Machine-learning estimates, not calculations

Compound	Symmetry	System	Theory	Binding energy (positive if they attract) (Fermi level at mid-gap) [eV]
orthorhombic hafnia	Pca2₁	complex of Hf-site B and O-site F	ML-DFT-HSE06	0.9